Surrogate-model predictions

compound & theory & work of separation [J/m²] \\
\hline
Fm-3m NiSi2(110) on Pm-3m PdCu3(100) & surrogate r²SCAN+rVV10 & 3.18 \\